## Ti₂WPt (001) surface (P4/mmm)
ML-RPBE results
adsorption energy of OH by RPBE: -1.59 eV

## WCo₂RuP₄ (101̄1) surface (P6̄m2)
an ML model of the study of adsorption in HSE06+D4 (starting from r²SCAN+rVV10's structures) results
adsorption energy of O by HSE06+D4: -0.42 eV

## LaBiO₃ (101) surface (Pnma)
an ML model of the study of adsorption in HSE06+D4 (starting from r²SCAN's structures) results
adsorption energy of F by HSE06+D4: 0.61 eV

## Ga₃Se₄ (100) surface (P2/c)
ML-DFT-r2SCAN results
adsorption energy of NH3 by r2SCAN: -0.76 eV

## HfNi₂ (210) surface (Pnma)
an ML model of the study of adsorption in HSE06 (starting from r²SCAN's structures) results
adsorption energy of O by HSE06: -1.75 eV

## Ru₂PtP (100) surface (P2₁)
an ML model of the study of adsorption in HSE06+D4 (starting from r²SCAN+rVV10's structures) results
adsorption energy of C by HSE06+D4: 2.16 eV

## Pr₃Tb₃Al₂Br₆ (131) surface (Fmmm)
an ML model of the study of adsorption in HSE06+D4 (starting from r²SCAN's structures) results
adsorption energy of S by HSE06+D4: -2.54 eV

## CaRhRu (011) surface (Imma)
ML-DFT-r2SCAN results
adsorption energy of N by r2SCAN: -1.18 eV